Values estimated by a neural network for materials that may not exist

orthorhombic CaSc2Nb3V6Si5 (Pmmn) was studied in ML-r2SCAN, where its transport spin polarization P_t equals 2 %.